Values estimated by a neural network for known or invented materials

We ran ML-RPBE on the (110) surface of TiWTc2 (space group Fm-3m) and found that its H adsorption energy (RPBE) is -0.8 eV.
We ran ML-r2SCAN+rVV10 with HSE06 band edges on a P4/mmm TiAl (110)/F4̄3m AlSb (110) Schottky contact (remark: this method failed a lab check) and found that its electron injection barrier is 0.9 eV.